Predictions of a model fitted to DFT for known or invented materials:

Within ML-r2SCAN+U and HSE06, cubic VCoAsO6 (I-43m, no. 217) is found to have a static dielectric constant of 17.9.